Machine-learning estimates, not calculations

LaOCl (001)/KAs (001) by surrogate r²SCAN+rVV10 -> work of separation 0.28 J/m²
YPd3 (110)/PtAs2 (110) by surrogate r²SCAN+rVV10 (remark: this method failed a lab check: work of separation) -> work of separation 3.02 J/m²
δ-NbN (100)/ZnSe (100) by surrogate r²SCAN+rVV10 (remark: this method failed a lab check: work of separation) -> work of separation 0.86 J/m²
Fe3O4 (111)/TiC (100) by surrogate r²SCAN+rVV10 -> work of separation 2.82 J/m²
NbGa3 (001)/Si3Ge (110) [diamond structure (100)] by surrogate r²SCAN+rVV10 (remark: this method failed a lab check: work of separation) -> work of separation 2.99 J/m²
TaIr3 (100)/Co2Al9 (001) by surrogate r²SCAN+rVV10 -> work of separation 6.13 J/m²
Ni (111) on top of HfSi (111) (FeB structure) by surrogate r²SCAN+rVV10 (remark: this method has passed no lab check, and failed one on pairs that react) -> work of separation 3.91 J/m²
NbAu2 (10-10)/CoSn2 (100) by surrogate r²SCAN+rVV10 -> work of separation 3.16 J/m²